| Compound | Symmetry | Case | Theory | Remark | Result |
|---|---|---|---|---|---|
| AgH30C34S3N5 | P21/c | - | ML-r²SCAN+rVV10 | - | hole effective mass m_h* 7.3 mₑ |
| CoAl on β-Ga2O3(001) | - | - | ML-r²SCAN with HSE06 band edges | this method failed a lab check | n-type Schottky barrier -0.06 eV |
| Ti5Sn | Cmmm | (151) surface | an ML model of the study of adsorption in HSE06+D4 (starting from r²SCAN's structures) | - | oxygen adsorption energy E_ads at the HSE06-D4 level -3.75 eV |
| Bi2BaB4O10 | P21/c | point defect Cl_O | ML-r²SCAN with HSE06 band edges | further charges may be stable | (+1/0) level relative to the valence band maximum 3.59 eV |
| Cu3Hf3O | Fd-3m | - | ML-r²SCAN | - | average linear thermal expansion coefficient at 300 K 10.1 ppm/K |
| Al3MnZr3 | C2/m | - | ML-r²SCAN | - | Drude plasma frequency 1.82 eV |
| orthorhombic Ba5Sb4 (001) on a tetragonal CuGaSe2 (101) substrate | - | - | ML-r²SCAN+rVV10 with HSE06 band edges | - | valence band step from CuGaSe2 to Ba5Sb4 0.91 eV |
| Lu2NiO4 | Pnma | - | ML-r²SCAN+U | - | shear modulus 60 GPa |
| amorphous Ta75Al15Ni10 | - | - | ML-r²SCAN | a learned potential made the glass | formation energy relative to the pure elements 0.01 eV atom⁻¹ |
| a-SiO2/(Zr,Tl)O_x/a-HfO2 (Zr:Tl = 75:25 in the interlayer) | - | - | ML-r²SCAN | a learned potential made the glass; this method failed a lab check; the HfO2 is largely crystalline | ΔVt -0.354 V |
| calcium metaphosphate | P21/c | - | ML-r²SCAN | - | hole effective mass m_h* 10.2 mₑ |
| Ga2Pr2I(10-12) surface | P63/mmc | - | ML-r²SCAN | - | γ_surf 0.87 J m-2 |
| La2O3–PbO–HfO2–SiO2 glass (30.7 mol% La2O3, 32.7 mol% PbO, 26.1 mol% HfO2, 10.5 mol% SiO2) | - | - | ML-r²SCAN | a learned potential made the glass | static dielectric constant ε_0 21.8 |
| Ga0.875Al0.125N/Al0.6875In0.3125N heterostructure, strained to Al0.1875Ga0.8125N (10−10) | - | - | ML-HSE06 + spin-orbit coupling | this method failed a lab check | conduction band step from Al0.125Ga0.875N to In0.3125Al0.6875N -0.36 eV |
| Ga2SrH7 | I4/mmm | - | ML-r²SCAN | - | estimated band-gap energy 0.90 eV |
| Li2KAsSe4 | I-42m | - | ML-HSE | - | estimated band-gap energy 1.85 eV |